At the ML-r2SCAN+rVV10 with HSE06 band edges level, wurtzite-structured ZnO (10−10) with a NiAl (110) overlayer shows a Schottky barrier Φ_n of -0.05 eV.

According to ML-r²SCAN, YHS (space group P-6m2) (remark: without LO-TO splitting) has a highest optical phonon frequency at Γ of 1092 cm^-1.

According to ML-HSE06+SOC, a CdS0.125Te0.875/Hg0.3125Cd0.6875S0.0625Te0.9375 heterostructure grown on CdTe(001) (remark: this method failed a lab check) has a conduction band offset ΔE_c (positive if lower in the first layer) of -0.33 eV.

At the ML-r²SCAN level, Zr4PtB10 (space group #160) shows a shear modulus μ of 177 GPa.

According to ML-HSE, MnC6N2H4Cl2 (space group #4) has an ε_∞ of 2.94.

At the ML-r2SCAN+rVV10 with HSE06 band edges level, V(110) on Nb2O5(111) (B-type pentoxide structure) shows a Schottky barrier Φ_n of 0.27 eV.

According to ML-r2SCAN+rVV10, the (010) surface of ZnTeO4 (space group Pnc2) has a valence band maximum below the vacuum level of 8.00 eV.

According to ML-r²SCAN, YbAcS3 (space group #63) has a shear modulus μ of 32.5 GPa.

At the ML-r2SCAN+rVV10 level, the Pb (110)/1L MoSi2N4 contact shows an unrelaxed work of separation W_sep of 0.29 J/m².

At the ML-r2SCAN+rVV10 level, amorphous Fe51Hf49 oxynitride with 11% N (remark: a learned potential made the glass) shows a ΔE_f of -2.77 eV atom⁻¹.

According to ML-r²SCAN, TiRh2AlC2 (space group #194) has an electron-phonon resistivity at 300 K of 35.1 μΩ-cm.

According to ML-r2SCAN with HSE06 band edges, LaRu2 on top of 3C-SiC (001) (remark: this method failed a lab check) has a Schottky barrier Φ_n of 0.50 eV.

According to ML-r2SCAN+rVV10, the LiNiIn2 (10-14) surface (space group #160) has a specific surface energy of 1.00 J/m².

At the ML-r2SCAN+rVV10 level, CsHgAsS3 (space group P21/c) shows an effective mass of electrons of 0.86 m₀.

According to an ML model of a learned potential, glassy Se81Ge10Si9 has a density of 3.74 g/cc.

At the ML-r2SCAN with HSE06 band edges level, Ga-site Mg (MgGa) in GaAsO4 (space group #152) (growth conditions most conducive to defect formation) (remark: further charges may be stable) shows a defect formation energy E^f for a mid-gap Fermi level of 1.58 eV.